Task: estimate the ML-r2SCAN+rVV10 result for trigonal Ti₂O(101̄0) deposited on C15 YNi₂(111) (remark: this method failed a lab check).
Answer: work of separation (WoS) 3.78 J m-2

Q: What does ML-HSE06 on a learned potential's paths give for Mg vacancy (Va_Mg) diffusion in Mg₃WN₄ in #31 (ion charge: 2, path: the easiest)?
A: The activation barrier for hopping is 1.24 eV.